These calculated values have been blurred a little, so none is exact.

Q: What is the approximate r²SCAN (VASP, on a learned potential's structure, cutoff ev: 450, mesh ang: 32) average segregation energy per defect for a Σ11(113) grain boundary in iridium with phosphorus replacing the host atom at the most spacious site? A: about -1.98 eV.
Note on Ga-site Si paired with Ga-site Ca in β-Ga2O3: binding energy Eb (positive if bound) for neutral defects with approximate DFT-HSE06 is about 4.37 eV.
Based on approximate DFT-HSE06, the charge-state transition level (-/0) referenced to the VBM for C at a substitutional site paired with As at a substitutional site in diamond cubic Si is estimated at about 0.53 eV.
At the approximate DFT-HSE06 level, the charge-state transition level (-/0) referenced to the VBM for a beryllium divacancy in bromellite (BeO) (remark: v_Be–v_Be can rearrange into a lower defect) is 1.89 eV.
For migration of the Ge_Ga–v_Ga pair in β-Ga2O3 (q = -2), the Em along [0 1 0] expected from approximate DFT-r2SCAN is about 3.06 eV.
Using approximate DFT-HSE06, we find that the dopant segregation energy (interface minus Ge bulk) for Se_Ge at the GaAs/Ge(110) heterointerface (1.46·10¹⁴ at./cm²) is about -0.47 eV.
Result for migration of the Sn_Mo–v_Mo pair in bcc Mo, approximate DFT-r2SCAN level, Qd: 4.7 eV.
The approximate DFT-r2SCAN number for the Qd of migration of the Co_Ta–v_Ta pair in bcc Ta is about 4.56 eV.
With approximate DFT-r2SCAN, the Qd for migration of the Ti_Rh–v_Rh pair in fcc Rh is about 4.11 eV.
The approximate r²SCAN (VASP, relaxed, k points: 6, spin orbit: False) value of the E_seg relative to the bulk for the Sb-doped a-Ni0.50Si0.50/Si contact (sample 4, dopant on Si site 3 in plane 5, with 4 Si neighbors) is about -0.53 eV.
